Properties predicted by machine learning for known or invented materials:

In2Cu2Ga [Pmmn]; ML-r2SCAN meta-GGA; compression modulus 85 GPa
Pt2Al4OsCu2Co [P4/mmm]; ML-r2SCAN meta-GGA; rigidity modulus 89 GPa
KTa0.25Sb0.75O3/LaSc0.5Y0.5O3 interface on KTa0.25Sb0.75O3(001); an ML model of a dielectric-dependent hybrid+SOC (remark: this method failed a lab check); VBO (KTa0.25Sb0.75O3 relative to LaSc0.5Y0.5O3) -0.65 eV
ReSc6N8 [Fm-3m]; ML-r2SCAN meta-GGA; compression modulus 206 GPa
HfSi–AlN(000-1) interface; ML-r²SCAN with HSE06 band edges (remark: this method failed a lab check); n-SBH 2.23 eV
Ga(010) contact to single-layer PtSe2; ML-r²SCAN+rVV10; unrelaxed W_sep 0.87 J m⁻²
Mg2Cd3Cu2As4 [P-1], at 300 K; ML-r²SCAN+rVV10; isotopically pure κph 0.83 W m-1 K-1
AcLuO3 [Pnma], (001) surface, from the bulk band edges; ML-HSE06 hybrid DFT; ionisation energy 5.83 eV